Neural-network predictions for real and hypothetical materials.

Calculations on bilayer Cr3S4 with ML-r2SCAN+rVV10 (remark: this method failed a lab check) yield a work of separation of 0.37 J/m².
With ML-r2SCAN+rVV10, we obtain for bilayer VNi2Te3 (remark: this method failed a lab check) a work of separation of 0.36 J/m².
With ML-r2SCAN+rVV10, we obtain for bilayer GeAs2Se4 (remark: this method failed a lab check) a work of separation of 0.33 J/m².
With ML-r2SCAN+rVV10, we obtain for bilayer CdAlCl4 (remark: this method failed a lab check) a work of separation of 0.17 J/m².
Calculations on bilayer Ta2TiS6 with ML-r2SCAN+rVV10 (remark: this method failed a lab check) yield a work of separation of 0.34 J/m².
With ML-r2SCAN+rVV10, we obtain for bilayer Ta2AgS4 (remark: this method failed a lab check) a work of separation of 0.40 J/m².
With ML-r2SCAN+rVV10, we obtain for bilayer RbHg5Cl11 (remark: this method failed a lab check) a work of separation of 0.37 J/m².
Calculations on bilayer NiTe with ML-r2SCAN+rVV10 (remark: this method failed a lab check) yield a work of separation of 0.61 J/m².
With ML-r2SCAN+rVV10, we obtain for bilayer SrI2(H2O)2 (remark: this method failed a lab check) a work of separation of 0.41 J/m².
With ML-r2SCAN+rVV10, we obtain for bilayer Li2IF(H2O) (remark: this method failed a lab check) a work of separation of 0.41 J/m².
Calculations on bilayer AgCSO3F3 with ML-r2SCAN+rVV10 (remark: this method failed a lab check) yield a work of separation of 0.15 J/m².
Calculations on bilayer NbPS4 with ML-r2SCAN+rVV10 (remark: this method failed a lab check) yield a work of separation of 0.26 J/m².
Calculations on bilayer HgTiSe3 with ML-r2SCAN+rVV10 (remark: this method failed a lab check) yield a work of separation of 0.33 J/m².
With ML-r2SCAN+rVV10, we obtain for bilayer CuBiP2S6 (remark: this method failed a lab check) a work of separation of 0.27 J/m².
Calculations on bilayer Pd3SeBr7 with ML-r2SCAN+rVV10 (remark: this method failed a lab check) yield a work of separation of 0.29 J/m².
With ML-r2SCAN+rVV10, we obtain for bilayer Zn2In2S5 (remark: this method failed a lab check) a work of separation of 0.52 J/m².
With ML-r2SCAN+rVV10, we obtain for bilayer CrCu2S4 (remark: this method failed a lab check) a work of separation of 0.32 J/m².
With ML-r2SCAN+rVV10, we obtain for bilayer GaGeTe (remark: this method failed a lab check) a work of separation of 0.25 J/m².
Calculations on bilayer FeO(OH) with ML-r2SCAN+rVV10 (remark: this method failed a lab check) yield a work of separation of 0.91 J/m².
With ML-r2SCAN+rVV10, we obtain for bilayer Zr5As2O4 (remark: this method failed a lab check) a work of separation of 0.41 J/m².
With ML-r2SCAN+rVV10, we obtain for bilayer Pd2SbTe2 (remark: this method failed a lab check) a work of separation of 0.59 J/m².
Calculations on bilayer MnSeO3 with ML-r2SCAN+rVV10 (remark: this method failed a lab check) yield a work of separation of 0.37 J/m².
Calculations on bilayer NbF4 with ML-r2SCAN+rVV10 (remark: this method failed a lab check) yield a work of separation of 0.43 J/m².
Calculations on bilayer TiTe5 with ML-r2SCAN+rVV10 (remark: this method failed a lab check) yield a work of separation of 0.29 J/m².
With ML-r2SCAN+rVV10, we obtain for bilayer CrPSe3 (remark: this method failed a lab check) a work of separation of 0.29 J/m².
With ML-r2SCAN+rVV10, we obtain for bilayer NbOsTe4 (remark: this method failed a lab check) a work of separation of 0.37 J/m².
Calculations on bilayer KTi2H3O3 with ML-r2SCAN+rVV10 (remark: this method failed a lab check) yield a work of separation of 0.41 J/m².
Calculations on 2L-As2Ge3 (SG 2) with ML-r2SCAN+rVV10 (remark: this method failed a lab check) yield a work of separation of 0.35 J/m².
With ML-r2SCAN+rVV10, we obtain for bilayer ThDyTe6 (remark: this method failed a lab check) a work of separation of 0.37 J/m².
With ML-r2SCAN+rVV10, we obtain for bilayer BiSe2 (remark: this method failed a lab check) a work of separation of 0.34 J/m².
Calculations on bilayer YTe2S with ML-r2SCAN+rVV10 (remark: this method failed a lab check) yield a work of separation of 0.39 J/m².
With ML-r2SCAN+rVV10, we obtain for bilayer LaHBr2 (remark: this method failed a lab check) a work of separation of 0.21 J/m².